Estimates, from a fitted model

ML-estimated Debye temperature [kelvins]
Er2Zr4O is 260
FeO2Pd2 is 310
CdCo3C is 420
orthorhombic ClBO2 (Imm2, No. 44) is 280
Mg2HgGe2S7 is 270
BaRu2Se2 is 230
NbMnVPtZr is 310
InPt2As2 is 210
HoPt2Si2 is 250
VSe1.41S0.59 is 230
KSb3(PrO3)4 is 350
Fe0.67Re0.33 (Fm-3m) is 440
Mn9Nb2 is 420
HoAu6Ge6 is 190
SrNd2Bi2 is 170
Ba2CoGe4AsP4 is 310